ML estimates for materials that may not exist (not first-principles results)

We ran ML-r²SCAN+D3 on a-Se-Ge-S-Si (25 at.% Ge, 19 at.% S and 17 at.% Si, balance Se) (remark: a learned potential made the glass) and found that its predicted E_g excluding tail states is 1.93 eV.

We ran ML-r²SCAN+D3 on a-S-As-Ge (37 at.% As and 19 at.% Ge, balance S) (remark: a learned potential made the glass) and found that its predicted E_g excluding tail states is 1.77 eV.